Ag2Al2TeSi3 (C2), neutral Si vacancy by ML-r2SCANh → change of the net moment by a vacancy -0.004 μB
SrZn$_2$MoN$_4$ (P4$_1$2$_1$2) by ML-r²SCAN → largest longitudinal e 0.16 C/m²
ScPtAuBi$_2$ (P2$_1$/m) by ML-r2SCAN+rVV10 → interband ε2 (0.5 eV) 56
C$_{10}$H$_7$BrCl$_2$O$_2$ (P-1) by ML-r2SCAN+rVV10 shifted to the HSE06 gap → efficiency of an ideal solar cell 0.5 μm thick by direct absorption 0.1 %